YTiTaO$_{6}$ (No. 147) by ML-r²SCANh -> electronic permittivity 4.4
Rb$_{4}$MgCdGe$_{2}$Te$_{8}$ (No. 5) by ML-r2SCAN -> electronic permittivity by r2SCAN 5.7
BaCa(O$_{2}$)$_{2}$ (No. 2) by ML-PBE0 -> electronic permittivity 3.0
Hg$_{3}$CaNa$_{2}$Se$_{2}$Cl$_{6}$ (No. 2) by ML-HSEsol -> electronic permittivity 3.6
Al(SeO4)(OH) (C2/c) by ML-r2SCAN -> electronic permittivity 2.9
NaLuO$_{2}$ (No. 166) by ML-r2SCAN -> electronic permittivity by r2SCAN 3.4
YRhO$_{3}$ (No. 62) by ML-r2SCAN -> electronic permittivity by r2SCAN 8
CaBiFeB$_{2}$O$_{7}$ (No. 35) by ML-HSE06, on the structure from r²SCAN -> electronic permittivity in HSE06 4.2
Li$_{2}$YBiTe (No. 58) by ML-r2SCAN -> electronic permittivity 10
MgMoS$_{4}$ (No. 1) by ML-r2SCAN -> electronic permittivity 7.0
LuAlGeB4O11 (Pnnm) by ML-r2SCAN -> electronic permittivity by r2SCAN 3.1
HgZn$_{2}$Si$_{3}$As$_{6}$ (No. 122) by ML-r2SCAN -> electronic permittivity by r2SCAN 12
Ac2S2Se (I4/mmm) by ML-r2SCAN -> electronic permittivity by r2SCAN 6.0
Rb$_{2}$MoO$_{4}$ (No. 19) by ML-r2SCAN -> electronic permittivity by r2SCAN 2.6
GaTiAsO6 (P42nm) by ML-r2SCAN -> electronic permittivity by r2SCAN 5.1
Ba$_{2}$Ra$_{6}$Sr$_{4}$Bi$_{6}$O$_{3}$ (No. 1) by ML-HSE06 -> electronic permittivity 8
K$_{3}$BaZr$_{6}$As$_{11}$O$_{42}$ (No. 167) by ML-r2SCAN -> electronic permittivity by r2SCAN 2.9
HfP$_{2}$O$_{7}$ (No. 4) by ML-r2SCAN -> electronic permittivity 2.6
BaCaZn$_{2}$O$_{2}$S$_{2}$ (No. 156) by ML-HSE06 -> electronic permittivity 4.3
AlOCl (No. 59) by ML-HSE06 -> electronic permittivity 2.8
Ba$_{2}$PuO$_{5}$(OH) (No. 1) by ML-HSE06 -> electronic permittivity 3.7
LaMg(CN$_{2}$)N (No. 9) by ML-r2SCAN -> electronic permittivity by r2SCAN 5.0
Ba$_{2}$SnTe$_{3}$ (No. 15) by ML-HSE06 -> electronic permittivity 7.6
Tm$_{2}$V$_{2}$O$_{7}$ (No. 227) by ML-PBEsol+U -> electronic permittivity 7.0
Ba$_{3}$Ge$_{6}$O$_{12}$Al$_{2}$ (No. 147) by ML-r2SCAN -> electronic permittivity 3.8
BaAgBr$_{3}$ (No. 12) by ML-r²SCAN and r²SCAN+rVV10 -> electronic permittivity 3.7
CaLa$_{3}$MgSbO$_{9}$ (No. 10) by ML-r²SCAN0 -> electronic permittivity 3.7
MnTlCuCl$_{4}$ (No. 148) by ML-r2SCAN -> electronic permittivity by r2SCAN 4.0
Be$_{2}$P$_{2}$S$_{7}$ (No. 5) by ML-HSE06 -> electronic permittivity 5.1
fersmite (CaNb$_{2}$O$_{6}$) by ML-r2SCAN -> electronic permittivity 4.3
LaCu$_{2}$(BO$_{3}$)$_{2}$ (No. 1) by ML-r²SCAN and HSE06 -> electronic permittivity 3.9
Ce4US10 (I4/m) by ML-r2SCAN -> electronic permittivity 12